Formula & Symmetry & Functional & ⟨m$_{h}$*⟩ [mₑ] \\
\hline
Ba$_{4}$Ac$_{2}$Zn$_{2}$O$_{9}$ & No. 62 & an ML model of a calculation of effective masses (r2SCAN on HSE06's structure, without spin-orbit coupling) & 2.68 \\